{"formula": "Mg₆Mn₃N₇ (magnesium manganese nitride)", "sg": "P-1, #2", "xc": "ML-r2SCAN shifted to the HSE06 gap", "refractive index n (λ → ∞)": 3.03}
{"formula": "BeHg₂CdTe₄ (beryllium mercury cadmium telluride)", "sg": "P2₁/c, #14", "xc": "ML-r2SCAN+rVV10 shifted to the HSE06 gap", "refractive index n (λ → ∞)": 3.06}
{"formula": "Zn₄OF₆", "sg": "P-1, #2", "xc": "ML-r2SCAN+U shifted to the HSE06 gap", "refractive index n (λ → ∞)": 1.585}
{"formula": "K₂MnSn₃O₈ (potassium manganese tin oxide)", "sg": "R3m, #160", "xc": "ML-r2SCAN+U shifted to the HSE06 gap", "refractive index n (λ → ∞)": 1.77}
{"formula": "Rb₄CoSnCl₈ (rubidium cobalt tin chloride)", "sg": "P1, #1", "xc": "ML-r2SCAN+U+rVV10 shifted to the HSE06 gap", "refractive index n (λ → ∞)": 1.73}
{"formula": "CrInMo2O8", "sg": "C2/c", "xc": "ML-r2SCAN shifted to the HSE06 gap", "refractive index n (λ → ∞)": 2.54}
{"formula": "BaZr₆O₁₃ (barium zirconium oxide)", "sg": "P-1, #2", "xc": "ML-r2SCAN shifted to the HSE06 gap", "refractive index n (λ → ∞)": 2.02}
{"formula": "ZrTeS₄", "sg": "P2/m, #10", "xc": "ML-r2SCAN+rVV10 shifted to the HSE06 gap", "refractive index n (λ → ∞)": 3.45}
{"formula": "Ba5Pt2S9", "sg": "P321", "xc": "ML-r2SCAN shifted to the HSE06 gap", "refractive index n (λ → ∞)": 2.51}
{"formula": "Rb₂Li₂SnBiCl₉", "sg": "P3, #143", "xc": "ML-r2SCAN shifted to the HSE06 gap + spin-orbit coupling", "refractive index n (λ → ∞)": 1.87}
{"formula": "W₃Se₂S₄", "sg": "P-6m2, #187", "xc": "ML-r2SCAN+rVV10 shifted to the HSE06 gap", "refractive index n (λ → ∞)": 3.33}
{"formula": "K₂Mg₄TiF₁₄ (potassium magnesium titanium fluoride)", "sg": "C2/m, #12", "xc": "ML-r2SCAN shifted to the HSE06 gap", "refractive index n (λ → ∞)": 1.406}
{"formula": "BaAgCeCl₆ (barium silver cerium chloride)", "sg": "P-31c, #163", "xc": "ML-r2SCAN+rVV10 shifted to the HSE06 gap", "refractive index n (λ → ∞)": 1.63}
{"formula": "Gd₂(SeO₄)₃", "sg": "R-3c, #167", "xc": "ML-r2SCAN shifted to the HSE06 gap", "refractive index n (λ → ∞)": 1.585}
{"formula": "Rb₅PuC₆ (rubidium plutonium carbide)", "sg": "C2/m, #12", "xc": "ML-r2SCAN shifted to the HSE06 gap", "refractive index n (λ → ∞)": 1.97}
{"formula": "KGe₂Co₃O₉", "sg": "P6₃/mmc, #194", "xc": "ML-r2SCAN+U shifted to the HSE06 gap", "refractive index n (λ → ∞)": 1.97}
{"formula": "Li4Al3Te6I", "sg": "R3", "xc": "ML-r2SCAN+rVV10 shifted to the HSE06 gap", "refractive index n (λ → ∞)": 2.31}
{"formula": "KUF8", "sg": "P4/nmm", "xc": "ML-r2SCAN shifted to the HSE06 gap", "refractive index n (λ → ∞)": 1.70}
{"formula": "Na₂AcScS₄ (sodium actinium scandium sulfide)", "sg": "P2/m, #10", "xc": "ML-r2SCAN+rVV10 shifted to the HSE06 gap", "refractive index n (λ → ∞)": 2.25}
{"formula": "SrCo₃(P₂O₇)₂", "sg": "P2₁/c, #14", "xc": "ML-r2SCAN+U shifted to the HSE06 gap", "refractive index n (λ → ∞)": 1.69}
{"formula": "Y₃MnAlSe₇ (yttrium manganese aluminum selenide)", "sg": "P-62c, #190", "xc": "ML-r2SCAN+rVV10 shifted to the HSE06 gap", "refractive index n (λ → ∞)": 2.69}
{"formula": "K₂Sb₂OF₁₀", "sg": "P-62m, #189", "xc": "ML-r2SCAN shifted to the HSE06 gap", "refractive index n (λ → ∞)": 1.439}
{"formula": "RbCsEuTaO5", "sg": "P4/nmm", "xc": "ML-r2SCAN shifted to the HSE06 gap", "refractive index n (λ → ∞)": 1.82}
{"formula": "Cu₂CdSiSe₃S", "sg": "Cm, #8", "xc": "ML-r2SCAN shifted to the HSE06 gap", "refractive index n (λ → ∞)": 2.67}
{"formula": "Rb₂LaAtO₆", "sg": "R-3, #148", "xc": "ML-r2SCAN shifted to the HSE06 gap", "refractive index n (λ → ∞)": 1.96}
{"formula": "Ca₂HgGe (calcium mercury germanide)", "sg": "Fm-3m, #225", "xc": "ML-r2SCAN shifted to the HSE06 gap", "refractive index n (λ → ∞)": 5.58}
{"formula": "FePu₂Br₆ (iron plutonium bromide)", "sg": "C2/m, #12", "xc": "ML-r2SCAN+rVV10 shifted to the HSE06 gap", "refractive index n (λ → ∞)": 2.01}
{"formula": "Cs₂InNiOF₅", "sg": "P-4m2, #115", "xc": "ML-r2SCAN+U shifted to the HSE06 gap", "refractive index n (λ → ∞)": 1.63}
{"formula": "Li₃BiPa₂O₉ (lithium bismuth protactinium oxide)", "sg": "P-3m1, #164", "xc": "ML-r2SCAN shifted to the HSE06 gap", "refractive index n (λ → ∞)": 2.08}
{"formula": "ZnBa₂O₄ (zinc barium oxide)", "sg": "I4₁/a, #88", "xc": "ML-r2SCAN+U shifted to the HSE06 gap", "refractive index n (λ → ∞)": 2.01}
{"formula": "Cs₁₀Hg₃Cl₁₆ (cesium mercury chloride)", "sg": "I4/m, #87", "xc": "ML-r2SCAN+rVV10 shifted to the HSE06 gap", "refractive index n (λ → ∞)": 1.70}
{"formula": "Rb₃AgS₂ (rubidium silver sulfide)", "sg": "R-3c, #167", "xc": "ML-r2SCAN+rVV10 shifted to the HSE06 gap", "refractive index n (λ → ∞)": 1.87}